Estimated by a model fitted to DFT

Hf_La–Mn_i in hexagonal La2O3 was studied in ML-DFT-HSE06 (remark: shallow levels aren't counted), where its transition level above valence band (+3/+2) equals 2.61 eV.
Vanadium at a substitutional site neighboring the fluorine interstitial in diamond-cubic Ge was studied in surrogate DFT-HSE06, where its binding energy (positive if they attract) (Fermi level at mid-gap) equals 0.84 eV.
Cd_Al–Sn_Al in rhombohedral perovskite LaAlO3 was studied in estimated DFT-HSE06 (remark: shallow levels aren't counted), where its transition level above valence band (0/-1) equals 5.09 eV.
Within surrogate DFT-HSE06, Ge_Zn–Sn_Zn in wurtzite ZnO is found to have a binding energy (positive if they attract) (Ge_Zn(0) + Sn_Zn(+1) + e⁻ → Ge_Zn–Sn_Zn(0)) of 0.27 eV.